At the ML-r²SCAN+rVV10 level, melt-quenched amorphous Ag24Si27Te49 (at.%) (remark: a learned potential made the glass) shows a density of 5.7 g cm⁻³.
At the ML-r²SCAN+rVV10 level, a cubic CdTe(110)/orthorhombic MgTe2O5(110) stack, lattice match 2 (remark: this method failed a lab check) shows an ideal work of separation of 0.3 J/m².
According to ML-r2SCAN, a WSi2/AlSb(001) stack has a γ_int of 2.0 J/m².
At the ML-r2SCAN level, As1 Ca2 Zr6 (space group #38) shows a free-carrier plasma frequency of 1.9 eV.
At the ML-r2SCAN level, Cl6 Cu1 Pu1 (space group #164) shows a hole effective mass mh* of 5 m₀.
According to ML-HSE06, S vacancy in Sr2MgSi2S7 (space group C2/m) (remark: further charges may be stable) has a donor level (+1/0) above Ev of 1.5 eV.
According to ML-r2SCAN, the interface between Ca3Au and a-HfSiO4 (remark: a learned potential made the glass; this method failed a lab check) has a gate electrode EWF of 3.7 eV.
At the ML-r²SCAN with HSE06 band edges level, a NiB/AlGaSb2(001) stack (remark: this method failed a lab check) shows an n-type SBH of 0.4 eV.
According to ML-r2SCAN, As2 Ca6 O20 Pt1 Sc2 Sr4 (space group #143) (remark: without LO-TO splitting) has a top zone-centre optical mode of 749 cm⁻¹.
At the ML-r2SCAN level, the Al2 Li2 O16 Te1 W3(111) surface (space group #35) shows an ionization potential (IP) of 7.3 eV.
At the ML-r²SCAN+rVV10 level, monolayer MoSSe (Se side down) on Ta2Se shows a work of adhesion W_adh for rigid separation of 0.3 J/m².
At the ML-r²SCAN+rVV10 level, Al2 Mg1 Se2 Te2 (space group #2) (at 300 K) shows a lattice thermal conductivity κ_pure of isotopically pure material of 4 W/m-K.
According to ML-r²SCAN with HSE06 band edges, cobalt incorporated on the cadmium sublattice (CoCd) in Ag2 Cd1 Ge1 S2 Se2 (space group #5) (remark: further charges may be stable) has a donor level (+1/0) above Ev of 0.1 eV.
At the ML-r2SCAN level, Ge3 La4 (space group #220) shows a bulk modulus of 54 GPa.
According to ML-r²SCAN+rVV10 with HSE06 band edges, Pm-3m HoHg(110) on Imma Zn2SnO4(001) [spinel (100)] (remark: this method failed a lab check; 4f levels left out) has an n-type SBH of -0.2 eV.
According to ML-r2SCAN, the (111) surface of Ba2Cu (space group Fd-3m) has a surface formation energy of 0.3 J/m².